{"compound": "BaPbGe2S6", "space_group": "Cmcm", "system": "(010) surface, from the bulk band edges", "method": "ML-r²SCAN", "electron affinity [eV]": 2.64}
{"compound": "Ba3As2", "space_group": "I-42d", "system": "(001) surface, from the bulk band edges", "method": "ML-HSE06", "electron affinity [eV]": 1.88}
{"compound": "Y2S3", "space_group": "Fddd", "system": "(103) surface, from the bulk band edges", "method": "ML-r2SCAN+rVV10", "electron affinity [eV]": 3.84}
{"compound": "Sb4GeS7(0001) surface", "space_group": "P-3m1", "system": "from the bulk band edges", "method": "ML-HSE06", "electron affinity [eV]": 4.97}
{"compound": "C12H24Cl2N4NiO18Sr2(10-2) surface", "space_group": "P-1", "system": "from the bulk band edges", "method": "ML-r2SCAN+U", "electron affinity [eV]": 3.12}
{"compound": "GeSe2O5(101) surface", "space_group": "P-4c2", "system": "from the bulk band edges", "method": "ML-r2SCAN+U", "electron affinity [eV]": 3.86}
{"compound": "VO2F·H2O(010) surface", "space_group": "Pc", "system": "from the bulk band edges", "method": "ML-r²SCAN", "electron affinity [eV]": 5.39}
{"compound": "BaSi2O5", "space_group": "Cmce", "system": "(112) surface, from the bulk band edges", "method": "ML-HSE06", "electron affinity [eV]": 1.14}